Predictions of a model fitted to DFT for materials that may not exist

Calculations on Ni4TeW3F24 (P21/m) with ML-r²SCAN+U shifted to the HSE06 gap yield a refractive index along the c axis at 589 nm of 1.7. With ML-r²SCAN+rVV10 shifted to the HSE06 gap, we obtain for In3HfY3Sr4Cl24 (P21/c, no. 14) a refractive index along the c axis at 589 nm of 1.9. With ML-r²SCAN+U+rVV10 shifted to the HSE06 gap, we obtain for Be3CdCl8 (R-3m, no. 166) a refractive index along the c axis at 589 nm of 1.7. With ML-r²SCAN shifted to the HSE06 gap, we obtain for Mg3Zn12GeSe16 (I-4m2) a refractive index along the c axis at 589 nm of 2.7.